Machine-learning estimates, not calculations

{"compound": "rutile GeO2", "system": "Ag–Al defect pair (Ag_Ge–Al_Ge)", "method": "ML-estimated DFT-HSE06", "remark": "shallow levels aren't counted", "(+1/0) level relative to the valence band maximum [eV]": 0.16}
{"compound": "zinc-blende CdTe", "space_group": "F-43m", "system": "Mg on Cd's site next to interstitial C", "method": "estimated DFT-HSE06", "remark": "shallow levels aren't counted", "(+2/0) level relative to the valence band maximum [eV]": 0.46}
{"compound": "wurtzite BeO", "system": "Cu–Ga defect pair (Cu_Be–Ga_Be)", "method": "ML-DFT-HSE06", "remark": "shallow levels aren't counted", "(-2/-4) level relative to the valence band maximum [eV]": 9.48}
{"compound": "bixbyite Y2O3", "system": "Mn on Y's site next to Zr on Y's site", "method": "estimated DFT-HSE06", "remark": "shallow levels aren't counted", "(-1/-2) level relative to the valence band maximum [eV]": 5.52}
{"compound": "wurtzite ZnO", "space_group": "P63mc, no. 186", "system": "Re–Ni defect pair (Re_Zn–Ni_i)", "method": "surrogate DFT-HSE06", "remark": "shallow levels aren't counted", "(+1/0) level relative to the valence band maximum [eV]": 2.43}
{"compound": "beta-Si3N4", "space_group": "P63/m, no. 176", "system": "Ga–Y defect pair (Ga_Si–Y_Si)", "method": "estimated DFT-HSE06", "remark": "shallow levels aren't counted", "(+1/0) level relative to the valence band maximum [eV]": 0.15}
{"compound": "sinoite (Si2N2O)", "system": "Te–F defect pair (Te_O–F_i)", "method": "ML-estimated DFT-HSE06", "remark": "shallow levels aren't counted", "acceptor ionization energy (0/-1) [eV]": 2.31}
{"compound": "zircon-type ZrSiO4", "system": "Ti–H defect pair (Ti_Si–H_i)", "method": "ML-predicted DFT-HSE06", "remark": "shallow levels aren't counted", "(-1/-2) level relative to the valence band maximum [eV]": 5.68}